Surrogate-model predictions

| Compound | Functional | Remark | Work of separation [J/m2] |
|---|---|---|---|
| orthorhombic bismuth vanadate (010) deposited on rubidium iodide (100) | surrogate r2SCAN+rVV10 | - | 0.47 |
| Zr2Ni (101) deposited on BaAl2Te4 (100) | surrogate r2SCAN+rVV10 | this method failed a lab check: work of separation | 1.9 |
| calcium (100) deposited on silicon (111) | surrogate r2SCAN+rVV10 | this method failed a lab check: work of separation | 2.65 |
| Ta6S (100) deposited on SnF3 (110) | surrogate r2SCAN+rVV10 | this method failed a lab check: work of separation | 2.24 |
| lanthanum bromide (10-10) deposited on cesium dichloroiodide (12-32) | surrogate r2SCAN+rVV10 | - | 0.2 |
| IrGe (101) deposited on XeF3 (10-1) | surrogate r2SCAN+rVV10 | this method failed a lab check: work of separation | 2.8 |
| MgAu (110) deposited on copper gallium sulfide (110) | surrogate r2SCAN+rVV10 | this method failed a lab check: work of separation | 0.99 |
| molybdenum digermanide (101) deposited on titanium nickel tin (110) | surrogate r2SCAN+rVV10 | this method failed a lab check: work of separation | 2.84 |